At the ML-DFT-PBEsol level, Ta3HC (P31m) shows a resistivity at 300 K of 16.6 μΩ cm.